| crystal | space group | system | theory | remark | result |
|---|---|---|---|---|---|
| C8H7IO | P31m | - | ML-HSE06 | - | formation enthalpy -0.05 eV atom⁻¹ |
| Zr2Si on ZnO(0001) | - | - | ML-r²SCAN with HSE06 band edges | this method failed a lab check | Schottky barrier to the conduction band -0.54 eV |
| As15H14F2N2Si | P-1, no. 2 | - | ML-r²SCAN+rVV10 | - | electron effective mass 1.40 m_0 |
| glassy Si0.55Ti0.24P0.11Ba0.1O0.937N0.679 | - | - | ML-r²SCAN+rVV10 | a learned potential made the glass | energy of formation -2.23 eV atom⁻¹ |
| γ-NaBH4 | - | - | ML-r2SCAN | - | incompressibility 20.1 GPa |
| melt-quenched amorphous Al69Si31 | - | - | ML-r2SCAN | a learned potential made the glass | energy of formation 0.09 eV atom⁻¹ |
| V5Ni6Bi2Sb3Ir4 | I41md, no. 109 | (110)-oriented surface | ML-r2SCAN | - | surface energy σ 1.49 J m-2 |
| Er2CrC | R-3m | - | ML-r2SCAN | - | incompressibility 76 GPa |
| La5P4Se | Cm | - | ML-r2SCAN | - | Drude plasma frequency 2.91 eV |
| amorphous Pa0.8B0.2O2.3 on Si3Ge | - | - | ML-r²SCAN with hybrid band edges | a learned potential made the glass; this method failed a lab check | conduction band discontinuity (Pa0.8B0.2O2.3 relative to Si3Ge) 1.01 eV |
| LaTi2BiAs2O12 | Pc, no. 7 | - | ML-r2SCAN | - | high-frequency dielectric constant 5.26 |
| cubic cobalt triantimonide (110) with an orthorhombic Ta3S2 (010) overlayer | - | - | ML-r²SCAN+rVV10 with HSE06 band edges | this method failed a lab check | Schottky barrier to the conduction band 0.68 eV |
| β-BaZrF6 | - | Gd incorporated on the Ba sublattice, at the chemical potential limit most favorable to the defect | ML-r²SCAN with HSE06 band edges | further charges may be stable | midgap formation energy -2.04 eV |
| Fm-3m CaF2(111) on P4/nbm BaAl2Te4(100) | - | - | ML-r²SCAN+rVV10 with HSE06 band edges | - | valence-band offset (CaF2 minus BaAl2Te4) -4.56 eV |
| Ba2YSbO6 | Fm-3m, no. 225 | W incorporated on the Sb sublattice | ML-r²SCAN with HSE06 band edges | further charges may be stable | (-/0) level relative to the valence band maximum 4.48 eV |
| HfSn3O8 | I-42m, no. 121 | native Sn interstitial | ML-DD-RSH-CAM | further charges may be stable | (0/+) level relative to the valence band maximum 4.78 eV |
| CaBi3Fe3TiO12 | R3 | - | ML-r²SCAN+U and HSE06 | - | static relative permittivity 46.2 |
| monolayer SnS on Tl(10-10) | - | - | ML-r²SCAN+rVV10 | - | energy per unit area to separate the interface into unrelaxed slabs 0.45 J m-2 |
| Sr11Ca3 | Immm, no. 71 | - | ML-r2SCAN | - | predicted band-gap energy 0.00 eV |
| BeSe | P63mc, no. 186 | - | ML-HSE06 | - | high-frequency dielectric constant 5.54 |
| NaLiSb2Se4 | R-3m, no. 166 | - | ML-r2SCAN | - | formation enthalpy -0.71 eV atom⁻¹ |
| CuZn (110)/barium sulfate (001) | - | - | ML-r²SCAN+rVV10 with HSE06 band edges | - | Schottky barrier to the conduction band 4.19 eV |
| amorphous Pb30Zr30La25Nb15 oxide | - | - | ML-r²SCAN+rVV10 | a learned potential made the glass | density 6.41 g/cm3 |
| BaxPb1−xTiO3 (x = 0.5)/strontium hafnate, pseudomorphic on BaSn0.75Ti0.25O3(001) | - | - | an ML model of a dielectric-dependent hybrid + SOC | this method failed a lab check | valence-band offset (Ba0.5Pb0.5TiO3 minus SrHfO3) 1.19 eV |
| SrCaTeS | C2, no. 5 | temperature: 300 K | ML-r²SCAN+rVV10 | - | isotopically pure lattice thermal conductivity 3.4 W m-1 K-1 |
| glassy 51BaO-49HfO2 (mol%) | - | - | ML-r2SCAN | a learned potential made the glass | dielectric constant κ (static) 15.3 |
| Li3NdAs2 | P-3m1, no. 164 | - | ML-r2SCAN | - | hole mass 0.34 m_0 |
| Ca3Pd6Te5 | Immm | (012) surface | ML-r2SCAN | - | surface energy σ 0.54 J m-2 |
| Sr2ZnNiO5 | Cmc21 | - | ML-HSE06 | - | predicted band-gap energy 1.51 eV |
| Al | Fm-3m | dilute Ti solute | ML-r2SCAN | - | solution enthalpy referenced to the pure solute element -1.15 eV |
| ScZn2Ge2 | I4/mmm | Zn and Ge on each other's sites, charge: 0 | ML-r2SCAN | - | formation energy of a close antisite pair 0.61 eV |
| Ba2GaNbO6 | P-3m1, no. 164 | (10-10)-oriented surface | ML-r2SCAN | - | ionization potential 4.59 eV |